Machine-learning estimates, not calculations

Within surrogate r2SCAN+rVV10, MgPd(110) (Pm-3m) with a Ra(110) (Im-3m) overlayer is found to have a W_sep of 1.46 J m-2.
Within surrogate r2SCAN+rVV10, Mo(110) on KCl(110) (rock salt structure) (remark: this method failed a lab check: a work of adhesion's change between two substrates) is found to have a W_sep of 0.6 J m-2.